Surrogate-model predictions

1. AlP(100) covered by InPO₄(011): ML-predicted r2SCAN+rVV10 work per unit area to separate the interface into two free surfaces 2.2 J/m^2
2. Al₃Sc(111) on molybdenum disilicide-structured WSi₂(101): ML-predicted r2SCAN+rVV10 (remark: this method has passed no lab check, and failed one on pairs that react) reversible work per unit area to separate the interface into two free surfaces 2.73 J/m^2
3. CaGe₂O₅(010) covered by LaMg₃(111): ML-predicted r2SCAN+rVV10 (remark: this method failed a lab check: work of separation) work per unit area to separate the interface into two free surfaces 2.15 J/m^2
4. V(100) covered by Hf₂Ge(211): ML-predicted r2SCAN+rVV10 work per unit area to separate the interface into two free surfaces 3.82 J/m^2